crystal & symmetry & system & functional & remark & result \\
\hline
bcc molybdenum & - & isolated Ge solute atom & ML-r²SCAN & - & enthalpy of solution from the pure element -0.04 eV \\
orthorhombic Ac$_{2}$Ir$_{3}$Sn$_{5}$ & Ibam, #72 & - & ML-r²SCAN & - & ΔE$_{f}$ -0.67 eV per atom \\
AlAs/Si$_{0.59375}$Ge$_{0.3125}$Sn$_{0.09375}$ heterojunction, coherently strained to (001)-oriented Si$_{0.75}$Ge$_{0.25}$ & - & - & ML-HSE06 + spin-orbit coupling & this method failed a lab check & valence band offset ΔE$_{v}$ (positive if lower in Si$_{0.59375}$Ge$_{0.3125}$Sn$_{0.09375}$) -0.80 eV \\
Mo(110) coating on Ta-terminated TaB$_{2}$(0001) & - & - & ML-r2SCAN+rVV10 & this method failed a lab check & work of separation (WoS) 5.82 J/m² \\